Properties predicted by machine learning for possibly hypothetical materials:

ML-DD-r2SCANH with spin-orbit coupling run on V2Tl2Al4TeO9 [P1] finished: predicted band gap = 2.15 eV
ML-hybrid DFT (HSE06) run on IrSiH [Cmcm] finished: predicted band gap = 0.00 eV
an ML model of an optimally tuned hybrid with spin-orbit coupling run on Mg3In2S6 [P3m1] finished: predicted band gap = 2.41 eV
ML-hybrid DFT (HSE06) run on Li5Ta4V4N14 [P4/mmm] finished: predicted band gap = 0.00 eV
ML-hybrid DFT (HSE06) run on Mg8Br3N4Cl [P-1] finished: predicted band gap = 3.47 eV
ML-GW (G0W0@r2SCAN) run on CsMgAlSi3As6 [P2_1] finished: predicted band gap = 2.16 eV
ML-hybrid DFT (HSE06) run on Sr6AsP2 [Pnnm] finished: predicted band gap = 0.00 eV
ML-DD-r2SCANH with spin-orbit coupling run on RbAlCl4 [P6/m] finished: predicted band gap = 9.37 eV
ML-hybrid DFT (HSE06) run on Cs10Mn2Hg3Br2Cl3 [Cmmm] finished: predicted band gap = 0.00 eV
ML-hybrid DFT (HSE06) run on Ba2Hg2O2TeS [P3m1] finished: predicted band gap = 1.10 eV
ML-hybrid DFT (HSE06) run on KBa2I5 [Fm-3m] finished: predicted band gap = 4.44 eV
ML-hybrid DFT (HSE06) run on CaSn2Bi2 [R-3m] finished: predicted band gap = 0.00 eV